# Estimates from a network trained on simulations

AgRu2V3O12 (space group P-1, triclinic)
functional: ML-r2SCAN+U
lead of parallel spins over the best other order: -13 meV per magnetic atom

Mg2ZnInNi3Pd (space group I-4m2, tetragonal)
functional: ML-r2SCAN
absorption of a small sphere in water (400 to 700 nm): 22.4 μm²/μm³

Bi3PO3 (space group P21/m)
functional: ML-r2SCAN+rVV10
gap slope with pressure: -135 meV/GPa

Zn2AlAsO6 (space group R3, rhombohedral)
functional: ML-r2SCAN
gap slope with pressure: 46 meV/GPa

Mg22In7Ga30Cu6 (space group P2221)
functional: ML-r2SCAN
Young's modulus: 77 GPa

Yb7Zn4InGe12 (space group P4/m, tetragonal)
functional: ML-r2SCAN
absorption of a small sphere in water (700 to 1350 nm): 5.31 μm²/μm³

BaRhHf2Ge (space group P4/mmm, tetragonal)
functional: ML-r2SCAN
interband ε2 (3 eV): 14.3

SrScO(BO3) (space group P-1, triclinic)
functional: ML-r2SCAN
ionic permittivity: 8.2

zirconium diboride (10-11) (P6/mmm) deposited on iridium(100) (Fm-3m)
functional: ML-r2SCAN+rVV10
contact potential: -1.49 eV

Ca5CuSi6O18 (space group P-1, triclinic), at 300 K
functional: ML-r2SCAN+U
isochoric heat capacity: 2.19 MJ/(m³ K)

Ca2TiO4 (space group Cmcm, orthorhombic)
functional: ML-r2SCAN0
density: 3.23 g/cm³

CaPt4AuIn2 (space group R-3m, rhombohedral)
functional: ML-r2SCAN
mean interband ε2 from 800 to 2500 nm: 29.9